Estimates, from a fitted model

For each compound: ML-estimated ionization potential [eV]; ML-estimated Debye temperature [K]
Rb3I2Br, 6.60, 120
ZrSe$_{1.29}$O$_{0.71}$, 6.37, 290
SbF$_{5}$ (antimony pentafluoride), 11.55, 230
K$_{3}$CoAs$_{6}$C$_{6}$, 4.60, 190
CH$_{5}$N$_{2}$SnCl$_{3}$ [Pm-3m], 6.81, 200
CH$_{6}$NSiF$_{3}$, 8.66, 300
RbLi11Pr3Sb7, 3.90, 280
Ca$_{3}$As$_{2}$ (calcium arsenide), 3.85, 300
Cu0.9Cd0.1I, 5.79, 160
Ce$_{2}$Ca$_{3}$Zn$_{6}$Cd$_{6}$P$_{12}$, 4.78, 310
Sr$_{2}$Ca$_{3}$VS$_{2}$F$_{8}$, 5.01, 410
(NF$_{4}$)$_{2}$CoCl$_{2}$Br$_{2}$ [Cmce], 8.53, 160
GaH$_{5}$CCl$_{3}$N$_{2}$, 7.38, 220
K$_{2}$RuO$_{4}$I$_{2}$N$_{4}$, 6.51, 160
silver bismuth iodide Ag$_{3}$Bi$_{2}$I$_{9}$, 6.37, 110
Sm$_{0.2}$Kr$_{0.8}$, 8.21, 89
C3O5, 9.11, 230
sodium lithium iron bromide Na$_{3}$Li$_{4}$Fe$_{2}$Br$_{11}$, 5.67, 180
PbCuSeF, 5.12, 210
NiAsSe3, 5.77, 200
BaCoSeF [P4/nmm], 3.96, 250
strontium beryllium phosphide SrBe$_{2}$P$_{2}$, 4.18, 500
NiAsBr$_{3}$, 6.40, 150
Sn$_{2}$TeSe, 4.95, 180
magnesium zinc bromide Mg$_{0.5}$Zn$_{0.5}$Br$_{2}$, 8.12, 170
zinc tin nitride Zn$_{1.39}$Sn$_{0.61}$N$_{2}$, 5.67, 460
Fe$_{2}$I$_{8}$Pd, 6.24, 110
sodium tin nitride NaSn$_{4}$N$_{5}$, 5.03, 460
Sn$_{0.75}$Hg$_{0.25}$H$_{5}$CI$_{3}$N$_{2}$, 5.59, 140
zinc tin nitride Zn$_{0.64}$Sn$_{1.36}$N$_{2}$, 5.56, 440
molybdenum chloride MoCl$_{6}$, 8.02, 170
calcium zinc arsenide Ca$_{2}$ZnAs$_{2}$, 3.76, 330